Rough figures, taken from calculations and perturbed at random

Task: estimate the approximate HSE06 result for Sc at a site normally held by Al and substitutional Hf on the Al site side by side in wurtzite AlN (P63mc).
Answer: binding energy (attraction positive) for Hf_Al(0) + Sc_Al(0) → Hf_Al–Sc_Al(0) 0.28 eV

Task: estimate the approximate HSE06 result for magnesium at a hafnium site beside indium on the hafnium site in monoclinic HfO2.
Answer: binding energy of the -3 complex -0.07 eV